# Approximate values from a learned model for possibly hypothetical materials (not calculations)

According to an ML model of a learned potential, amorphous Si₃₁.₁Ta₄.₄La₁.₅O₃₇.₈N₂₅.₂ has a density of 3.57 g/cm³. At the ML-HSE06 level, Y6CoTe5 (C2/m) shows a predicted band gap of 0.00 eV. At the ML-r2SCAN+rVV10 level, Fd-3m Si(111) on Cmc21 Rb2S3(110) (remark: this method failed a lab check) shows a work of separation of 1.04 J/m². According to ML-r2SCAN, a (101̄1)-oriented surface of trigonal silver aluminum titanium oxide (AgAlTi₂O₆) (P31m) has a surface energy of 0.94 J/m². According to ML-r2SCAN, quasi-harmonic to first order, AlHfSbO6 (P42nm) has a mean linear thermal expansion at 300 K by r2SCAN of 4.1 10⁻⁶/K. According to ML-r2SCAN+rVV10, without spin-orbit coupling, averaged at 300 K, over all directions, rhombohedral lithium zinc telluride (Li₆ZnTe₄) (R3̄m) has a mean hole mass of 0.71 mₑ. At the ML-r2SCAN level, rhombohedral As₄Se₈Y (R3̄m) shows a predicted band gap of 0.00 eV. According to ML-r2SCAN, tetragonal intermetallic SrNi₂Zn₄ (I4/mmm) has a plasma frequency of 4.37 eV.